Approximate values from a learned model for real and hypothetical materials:

Within ML-r²SCAN, crystalline W3TiN4 on amorphous Al2O3 with 2 O/nm² between them (remark: a learned potential made the glass; this method failed a lab check) is found to have an eWF of 4.16 eV. Within ML-r²SCAN, a film of AgSi on amorphous HfSiO4, with 2 interfacial O atoms per nm² (remark: a learned potential made the glass; this method failed a lab check) is found to have an eWF of 4.48 eV. Within ML-r²SCAN, a film of largely disordered Hf3Be on amorphous HfO2 (remark: a learned potential made the glass; this method failed a lab check) is found to have an eWF of 3.54 eV. a film of HfZr on amorphous Al2O3, with 2 interfacial O atoms per nm² was studied in ML-r²SCAN (remark: a learned potential made the glass; this method failed a lab check), where its eWF equals 3.66 eV. Within ML-r²SCAN, NiTc on amorphous ZrO2 (remark: a learned potential made the glass; this method failed a lab check) is found to have an eWF of 4.33 eV. Within ML-r²SCAN, a film of largely disordered Ca3Cd on amorphous HfO2, with 2 interfacial O atoms per nm² (remark: a learned potential made the glass; this method failed a lab check) is found to have an eWF of 3.33 eV. Within ML-r²SCAN, a film of crystalline TaN on amorphous HfSiO4, with 2 interfacial O atoms per nm² (remark: a learned potential made the glass; this method failed a lab check) is found to have an eWF of 5.45 eV. a film of BaHf on amorphous HfO2, with 2 interfacial O atoms per nm² was studied in ML-r²SCAN (remark: a learned potential made the glass; this method failed a lab check), where its eWF equals 3.27 eV.